Within ML-DFT-r2SCAN, a neutral vacancy on the Fe sublattice in δ-Al3FeSi2 (space group Pbcn, no. 60) (under iron-rich conditions) is found to have an E_f of 2.73 eV. A Mg substitutional on La in GaCuLa2Se5 (space group Cmc21, no. 36) was studied in ML-r2SCAN+rVV10 with HSE06 band edges (remark: further charges may be stable), where its charge-state transition level (0/−1) referenced to the VBM equals 0.17 eV. Within ML-r2SCAN+rVV10, CoIn2Ti2 (space group P-3m1, no. 164) is found to have an estimated band gap E_g of 0.00 eV. Within ML-DFT-r2SCAN, Pd and Ge on each other's sites in GePd3 (space group P63/mmc) (charge: 0) is found to have a total energy change on exchanging the positions of two nearby atoms of 1.60 eV. Within ML-r2SCAN+rVV10, non-crystalline S0.62Ga0.21Ge0.17 (remark: a learned potential made the glass) is found to have a Young's modulus of 29.4 GPa. Pt2Ge3 (100)/YGe3 (001) was studied in ML-r2SCAN+rVV10 (remark: this method failed a lab check), where its ideal work of separation (W_sep) equals 2.32 J/m². Hg2HSbSe4 (space group I-42m, no. 121) was studied in ML-r2SCANh, where its E_f equals -0.19 eV per atom. ZnCu2GeS4 (space group I-4, no. 82) was studied in ML-DFT-r2SCAN, where its mean linear CTE at 300 K equals 10.0 ppm/K. Within ML-DFT-PBEsol, SrAu2Bi (space group Fm-3m) is found to have a ρ(300 K) of 37.0 μΩ·cm. Within ML-RPBE, the (121) TiSrO3 surface (space group Pnma, no. 62) is found to have a CO adsorption energy using the revised PBE functional of Hammer, Hansen and Nørskov of -0.21 eV. the (100) MoNiBa2O6 surface (space group I4/m, no. 87) (from the bulk band edges) was studied in ML-r2SCAN+U, where its ionisation energy equals 6.18 eV. Cr2V2O7 (space group P-1) was studied in ML-r2SCAN+U (remark: without LO-TO splitting), where its top zone-centre optical mode equals 784 cm-1.